| Formula | Symmetry | System | Functional | Remark | Result |
|---|---|---|---|---|---|
| trigonal BeS2Zn | P3m1, #156 | - | ML-r2SCAN | without LO-TO splitting | highest optical phonon frequency at Γ 567 1/cm |
| orthorhombic La3NS3 | Pnma, #62 | S vacancy (V_{S}), in the growth that favours it most | ML-r2SCAN with HSE06 band edges | further charges may be stable | defect formation energy at mid-gap -0.87 eV |